a (010)-oriented Sr2V2O7 surface (P-1) was studied in ML-r2SCAN meta-GGA, where its E_vac − E_VBM equals 7.13 eV.
a (110)-oriented Mg3GeBi6O14 surface (I23) was studied in ML-r2SCAN meta-GGA, where its E_vac − E_VBM equals 5.66 eV.
Within ML-r2SCAN meta-GGA, the (01-12) surface of BaCa2ZnPHBr4 (R-3m) is found to have an E_vac − E_VBM of 4.91 eV.
Within ML-r2SCAN meta-GGA, a (010)-oriented Ga2HfO5 surface (Cc) is found to have an E_vac − E_VBM of 7.17 eV.
Within ML-r2SCAN+rVV10, a (110)-oriented Zr2TiO6 surface (P42/mnm) is found to have an E_vac − E_VBM of 7.54 eV.
Within ML-r2SCAN meta-GGA, a (100)-oriented K2As7I surface (P213) is found to have an E_vac − E_VBM of 4.70 eV.
a (112)-oriented TiCl4 surface (I4/mmm) was studied in ML-r2SCAN+rVV10, where its E_vac − E_VBM equals 8.11 eV.
Within ML-r2SCAN meta-GGA, a (131)-oriented SrCd2F6 surface (Cmce) is found to have an E_vac − E_VBM of 8.01 eV.
Within ML-r2SCAN+rVV10, a (01-15)-oriented BaLa2O4 surface (R-3m) is found to have an E_vac − E_VBM of 4.35 eV.
The (110) surface of TaNbO2N2 (C2/m) was studied in ML-r2SCAN meta-GGA, where its E_vac − E_VBM equals 6.62 eV.
The (10-14) surface of KLaTe2 (R-3m) was studied in ML-r2SCAN+rVV10, where its E_vac − E_VBM equals 4.86 eV.
The (111) surface of C6H10 (P-1) was studied in ML-r2SCAN+rVV10, where its E_vac − E_VBM equals 5.38 eV.
The (110) surface of SnPtI4 (P42/mcm) was studied in ML-r2SCAN+U+rVV10, where its E_vac − E_VBM equals 5.77 eV.
Within ML-r2SCAN+rVV10, a (0001)-oriented SrPb2(BO3)2 surface (P-3) is found to have an E_vac − E_VBM of 5.09 eV.
Within ML-r2SCAN+U, a (110)-oriented CuCaMnO4 surface (P4322) is found to have an E_vac − E_VBM of 5.19 eV.
a (101)-oriented KAgS surface (P4/nmm) was studied in ML-r2SCAN meta-GGA, where its E_vac − E_VBM equals 3.17 eV.